| Compound | Space group | Case | Method | Remark | Result |
|---|---|---|---|---|---|
| RbHgGaTe₃ | #2 | - | ML-r2SCAN meta-GGA | - | density 5.50 g/cm³ |
| CsSnSe₃ | #2 | Sb at the Se position | ML-HSE06 hybrid DFT | further charges may be stable | transition level below conduction band (+1/0) 0.80 eV |